## rhombohedral CaCuGeAl (space group R3m, no. 160)
ML-r²SCAN results
ε2^inter(1.5 eV): 14

## orthorhombic MgZn₂In₂ (space group Pmmn, no. 59)
ML-r²SCAN results
ε2^inter(1.5 eV): 50

## triclinic Ca₅Zn₂Au₇N₂ (space group P1, no. 1)
ML-r²SCAN results
ε2^inter(1.5 eV): 16

## Mg15Sc4Al6Zn2 (space group Cm)
ML-r²SCAN results
ε2^inter(1.5 eV): 38

## La2Zn3As (space group Fmmm)
ML-r²SCAN results
ε2^inter(1.5 eV): 20

## NiCu2Zn6 (space group P-3m1)
ML-r²SCAN results
ε2^inter(1.5 eV): 12

## rhombohedral CaAu₄ZnAl₂ (space group R3̄m, no. 166)
ML-r²SCAN results
ε2^inter(1.5 eV): 25

## tetragonal Ir₃AgZn₄ (space group I4/mmm, no. 139)
ML-r²SCAN results
ε2^inter(1.5 eV): 23

## orthorhombic CaYRh₂Ge₂ (space group Imm2, no. 44)
ML-r²SCAN results
ε2^inter(1.5 eV): 21

## trigonal Mg₃Cu₈Al (space group P3m1, no. 156)
ML-r²SCAN results
ε2^inter(1.5 eV): 14

## trigonal Ga₆Sb₁₂IrRh₂ (space group P3̄m1, no. 164)
ML-r2SCAN+rVV10 results
ε2^inter(1.5 eV): 22

## MgPd2In2 (space group Pmmn)
ML-r²SCAN results
ε2^inter(1.5 eV): 11